This document contains no calculations or measurements, only machine-learned estimates of what each named method would give. Some random noise has been added.

Our surrogate HSE06 estimate of the pair stabilization energy (energy saved by combining two neutral defects into a neutral complex) for Sb at a site normally held by Ge and Re at a site normally held by Ge side by side in SiGe, ordered as zinc blende (the real alloy is random) is 1.4 eV.
For a system consisting of the Nb interstitial next to Na at an interstitial site in In0.5Ga0.5As, with In and Ga in alternate (001) planes (the real alloy is mostly random), the surrogate HSE06 pair dissociation energy (energy needed to split the neutral pair into isolated neutral defects) is 0.9 eV.
Surrogate HSE06 puts the pairing energy (isolated neutral defects minus neutral pair, positive if bound) for the first-neighbour pair formed by one C atom in an interstitial position and H occupying one Se site in bulk 2H-WSe2 at about 2.8 eV.
Here the pair binding energy (neutral charge states, negative if unbound) for S at a site normally held by Ge as a nearest neighbour of Cr substituting for Ge in SiGe is given by surrogate HSE06 as about 1.6 eV.
The relaxed work of separation obtained with surrogate r2SCAN+rVV10 for the interface between Au(111) and ζ-Fe2N-type W2C(111) containing 0.92 ML of Cl (remark: this method has passed no lab check, and failed one on pairs that react) is 0.5 J/m².
Evaluating the binding energy for the nearest-neighbour configuration of C substituting for Ge and Al at an interstitial site in SiGe (remark: all defects neutral) with surrogate HSE06 gives about 1.1 eV.
Surrogate HSE06 total binding energy (fully separated minus clustered, neutral charge states throughout) for a vacancy with one Sn and two Ge on neighbouring lattice sites in Si: 1.8 eV.
Result for an extra Cu atom between lattice sites adjacent to one Se atom in place of a host O atom in β-Ga2O3 (remark: all defects neutral), surrogate HSE06 level, defect-pair binding energy: -0.71 eV.
The surrogate r2SCAN functional places the relaxed work of separation (impurity left on the energetically preferred surface) for a layer of W(110) on a substrate of rhombohedral perovskite-type LaAlO3(11-20) with N at a coverage of 0.58 ML sandwiched between them (remark: not checked against measurements) at 0.9 J/m2.
For substitutional Pt on the Al site and one Br atom in place of a host O atom on neighbouring sites in α-Al2O3, the defect-pair binding energy (all species neutral, positive for attraction) expected from surrogate HSE06 is 1.1 eV.
Here the interfacial work of separation for a layer of TiN(001) on a substrate of B-ended aluminium diboride-type MgB2(0001) with S impurities at 1.0e15 cm⁻² sandwiched between them (remark: this method has passed no lab check, and failed one on pairs that react) is given by surrogate r2SCAN+rVV10 as 1.3 J/m².
The value we adopt for the surrogate r2SCAN interfacial segregation energy (energy at the preferred interface site, taking the semiconductor interior as zero) of O at an interstitial site at the interface between IrSn and Si(001) (remark: an idealized interface) is -0.96 eV.
Our surrogate HSE06 estimate of the pairwise binding energy for the nearest-neighbour configuration of the Bi_Ga substitutional defect and one Cl atom in an interstitial position in zinc-blende GaSb (remark: all defects neutral) is 0.84 eV.
For the work of adhesion (energy per area to part the interface into relaxed surfaces, leaving the impurity where the energy is lower) of Ag(111) on Pd2Si(11-21) (Fe2P structure) with 2.8 Cl atoms per square nanometre trapped beneath the film (remark: this method has passed no lab check, and failed one on pairs that react), surrogate r2SCAN+rVV10 yields about 1.10 J/m².
Next is Ca(111) on Ti-ended 211 MAX-type Ti2AlC(0001) with Cl at a coverage of 0.71 ML between them (remark: not checked against measurements), where surrogate r2SCAN puts the film-substrate work of separation (including relaxation, with the impurity remaining on the surface where it is more stable) at 0.99 J/m².
In surrogate HSE06, the sequential binding energy (energy with which the preformed neutral cluster holds one further neutral interstitial) associated with a monovacancy with one As substituted in its first shell in germanium after capturing the Ni interstitial is 3.1 eV.
Applied to an interstitial Cr atom added to the N2V cluster in germanium (remark: all defects neutral), surrogate HSE06 gives the stepwise interstitial binding energy as about 3.5 eV.
Modelling an interstitial Fe atom next to Ge at a site normally held by B in zinc-blende BAs with surrogate HSE06, one finds that the pair binding energy (neutral charge states, negative if unbound) is about 0.22 eV.
